All results below come from a machine-learned surrogate that estimates what the named method would give; none is a calculation or measurement. Some random noise has been added.

This section concerns the ($\mathrm{Ru_{Ge}}$–$\mathrm{Nb_{Ge}}$) defect complex in Ge, whose pair binding energy for neutral pair from neutral constituents (energy cost of separating the pair) in ML-hybrid DFT (HSE06) is about 1.86 eV.
ML-hybrid DFT (HSE06) association energy for neutral pair from neutral constituents (energy cost of separating the pair) for a substitutional Be dopant paired with the Pd interstitial (Be_Si–Pd_i) in Si-I: about 2.2 eV.
The ML-hybrid DFT (HSE06) complex binding energy for neutral defects (> 0 is attractive) for the cadmium-copper pair (CdSi–CuSi) in zinc-blende SiGe (F4̄3m, long-range-ordered alloy) is 0.4 eV.
Result for a complex of silicon-site lanthanum and silicon-site vanadium in zinc-blende SiGe (F-43m, alloy in an ordered configuration), ML-hybrid DFT (HSE06) level, binding energy (positive if they attract) (between neutral defects): 2.0 eV.
When the Pt–Ni complex (Pt<sub>Si</sub>–Ni<sub>Si</sub>) in zinc-blende Si<sub>0.5</sub>Ge<sub>0.5</sub> (F-43m, ordered alloy) is treated with ML-hybrid DFT (HSE06), the binding energy (neutral pair from neutral constituents, energy released on pairing) is 0.4 eV.
For the defect in elemental silicon-I made by adding one Ru atom in an interstitial position to a single In4V defect, the attachment energy (one extra neutral interstitial joining a neutral cluster, positive if bound) expected from ML-hybrid DFT (HSE06) is about 1.4 eV.
As for the Zr interstitial attached to a cluster of three S substituted next to a vacancy in diamond cubic silicon, the attachment energy (one extra neutral interstitial joining a neutral cluster, positive if bound) with ML-hybrid DFT (HSE06) comes out at 2.65 eV.
With exchange and correlation described by ML-hybrid DFT (HSE06), the overall binding energy for a dopant-vacancy complex of composition Sb2AlV in diamond cubic Si (Fd-3m) (remark: all defects neutral) is 4.30 eV.
This section concerns the B-S pair (B$_\text{Si}$–S$_\text{i}$) in Si, whose binding energy (positive if they attract) (between neutral defects) in ML-hybrid DFT (HSE06) is 0.97 eV.
With ML-hybrid DFT (HSE06), the pair binding energy for neutral pair from neutral constituents (positive means attraction) for interstitial Ni next to interstitial Pd in diamond-cubic Ge (Fd-3m) is 0.73 eV.
Within ML-hybrid DFT (HSE06), the overall cluster binding energy (all species neutral, positive when more stable than the fully separated parts) for the N3ZnV complex in silicon comes to about 9.3 eV.
Method: ML-hybrid DFT (HSE06); property: binding energy (positive if they attract) (between neutral defects); structure: the Re-Ta pair (Re_Si–Ta_i) in Si-I; value: 1.9 eV.
Our ML-hybrid DFT (HSE06) estimate of the interstitial trapping energy (energy before capture minus energy after, neutral charge states throughout) for a single Sb2V defect in germanium with interstitial Mn attached is 2.9 eV.
